# Approximate values from a learned model for real and hypothetical materials

compound	method	remark	threshold voltage shift [V]
amorphous SiO2/HfO2 with an oxide layer of 50% Ac and 50% Na	ML-r2SCAN	a learned potential made the glass; this method failed a lab check; the HfO2 is largely crystalline	-1.179
amorphous SiO$_{2}$/HfO$_{2}$ interface modified by an oxide layer of 75 at.% Be and 25 at.% Lu on a cation basis	ML-r2SCAN	a learned potential made the glass; this method failed a lab check; the HfO2 is largely crystalline	-0.034
amorphous SiO$_{2}$–HfO$_{2}$ dielectric stack whose Po–V–O interlayer contains 3.6×10¹⁴ cations per square centimetre (50% Po and 50% V)	ML-r2SCAN	a learned potential made the glass; this method failed a lab check; the HfO2 is largely crystalline	-0.791
amorphous SiO$_{2}$/HfO$_{2}$ interface with 3.6×10¹⁴ phosphorus atoms per cm² added as an oxide layer	ML-r2SCAN	a learned potential made the glass; this method failed a lab check; the HfO2 is largely crystalline	-0.478
amorphous SiO$_{2}$/HfO$_{2}$ interface modified by an oxide layer of 75 at.% Sr and 25 at.% Sm on a cation basis	ML-r2SCAN	a learned potential made the glass; this method failed a lab check; the HfO2 is largely crystalline	-1.026
amorphous SiO2/HfO2 with an oxide layer of 50% Ac and 50% Sm	ML-r2SCAN	a learned potential made the glass; this method failed a lab check; the HfO2 is largely crystalline	-0.558
amorphous SiO$_{2}$/HfO$_{2}$ interface modified by an oxide layer of 75 at.% Gd and 25 at.% U on a cation basis	ML-r2SCAN	a learned potential made the glass; this method failed a lab check; the HfO2 is largely crystalline	-0.306
amorphous SiO$_{2}$/HfO$_{2}$ interface modified by an oxide layer of 50 at.% V and 50 at.% Th on a cation basis	ML-r2SCAN	a learned potential made the glass; this method failed a lab check; the HfO2 is largely crystalline	-0.268